{"formula": "GaAs", "sg": "F-43m, cubic", "case": "platinum substituting for gallium", "xc": "an ML model of the study of a defect (r2SCAN+rVV10, against HSE06's band edges)", "remark": "further charges may be stable", "E_form (mid-gap Fermi level, growth conditions favoring the defect) [eV]": 2.26}
{"formula": "Cu(100)/InAs(110)", "xc": "ML-r2SCAN+rVV10 with HSE06 band edges", "remark": "this method failed a lab check", "Schottky barrier to the conduction band [eV]": -0.37}
{"formula": "Au5Si", "sg": "Cmmm", "case": "(131) surface", "xc": "ML-r2SCAN meta-GGA", "OH adsorption energy (r2SCAN) [eV]": -0.48}
{"formula": "Ag3Ge2", "sg": "P-3m1, trigonal", "case": "(01-14) face", "xc": "ML-r2SCAN meta-GGA", "surface energy γ [J/m^2]": 0.56}
{"formula": "Zr6O2N", "sg": "Pnnm", "case": "(010) surface", "xc": "ML-r2SCAN meta-GGA", "vacuum work function [eV]": 3.14}
{"formula": "interface between Li(110) and K-ended KMgF3(001)", "xc": "ML-r2SCAN+rVV10", "remark": "this method failed a lab check", "work of separation [J/m^2]": 0.29}
{"formula": "CsMoF4", "sg": "P2_1/c, monoclinic", "case": "(10-1) face, from the bulk band edges", "xc": "ML-HSE06 hybrid DFT", "ionization potential (IP) [eV]": 5.15}
{"formula": "Zr5P2Te4 homobilayer", "xc": "ML-r2SCAN+rVV10", "remark": "this method failed a lab check", "work of separation [J/m^2]": 0.381}
{"formula": "ZrSnSeS3", "sg": "Pmn21", "case": "at 300 K", "xc": "ML-r2SCAN+rVV10", "isotopically pure κ_ph [W/(m·K)]": 3.3}
{"formula": "CaMg2As2(0001)/NaInSe2(10-14) heterojunction", "xc": "ML-r2SCAN+rVV10 with HSE06 band edges", "valence band step from NaInSe2 to CaMg2As2 [eV]": 1.30}
{"formula": "V3PtPb2O13", "sg": "P2_1/c, monoclinic", "xc": "ML-r2SCAN meta-GGA", "E_f [eV atom⁻¹]": -1.74}
{"formula": "Sc2Zn2Ga", "sg": "P4/mbm, tetragonal", "case": "(100) face", "xc": "ML-r2SCAN meta-GGA", "vacuum work function [eV]": 3.79}